Crystal & Space group & System & Functional & Surface formation energy [J m⁻²] \\
\hline
(101) Ba₂Mg₃PtTl₂Zn₂ surface & Pm, monoclinic & - & ML-r2SCAN & 0.63 \\
TlTiO(AsO4) & Pna21 & (100) surface & ML-r2SCAN & 0.57 \\
LaRh5 & P6/mmm & (11-22) surface & ML-r2SCAN & 1.84 \\
(011̄2) Cs₄(CN)I₃ surface & R3m, rhombohedral & - & ML-r2SCAN & 0.12 \\
Ag2ZnSnTe4 & I-42m & (001) surface & ML-r2SCAN+rVV10 & 0.36 \\
(012) ordered Zr₀.₅Ti₀.₅O₂ surface & P2₁2₁2, orthorhombic & - & ML-r2SCAN+U & 1.22 \\
(211) Sc₂Zn₁₀Ni₄Ru surface & I4cm, tetragonal & - & ML-r2SCAN & 1.56 \\
(013) V₅GeC₂ surface & Immm, orthorhombic & - & ML-r2SCAN & 2.58 \\
(101) CsHfF₅ surface & Cmce, orthorhombic & - & ML-r2SCAN & 0.31 \\
(1̄11) Ga₂GeS₅ surface & P1, triclinic & - & ML-r2SCAN+rVV10 & 0.53 \\
(101̄3) La₇LuNi₂Ge₂O₁₈ surface & P6₃mc, hexagonal & - & ML-r2SCAN+U & 1.17 \\
(411) CdAs₂ surface & I4₁22, tetragonal & - & ML-r2SCAN+rVV10 & 0.71 \\
RaSiO3 & P-1 & (001) surface & ML-r2SCAN & 0.46 \\
(111) Li₃BN₂ surface & Ia3̄, cubic & - & ML-r2SCAN & 0.73 \\
(201̄) N surface & C2/m, monoclinic & - & ML-r2SCAN+D4 & 0.03 \\
(131) Au₃Te₂S surface & Cmcm, orthorhombic & - & ML-r2SCAN+rVV10 & 0.37 \\
(103) V₂Pt surface & I4/mcm, tetragonal & - & ML-r2SCAN & 2.39 \\
(103) Rh₄Pd₂Be₅ surface & I4mm, tetragonal & - & ML-r2SCAN & 2.35 \\
(001) Ca₃Sc₄V₆O₂₄ surface & P1̄, triclinic & - & ML-r2SCAN+U & 0.71 \\
(100) Pb₂MoO₅ surface & C2/c, monoclinic & - & ML-r2SCAN & 0.25 \\
(101) Zn₂TiO₄ surface & C2, monoclinic & - & ML-r2SCAN & 1.06 \\
(001) Li₂NbGa surface & Pmmm, orthorhombic & - & ML-PBEsol & 0.76 \\
(100) Fe₇ZnN₂ surface & Fm3̄m, cubic & - & ML-r2SCAN & 1.77 \\
(001) TiWPd surface & Cmcm, orthorhombic & - & ML-r2SCAN & 2.15 \\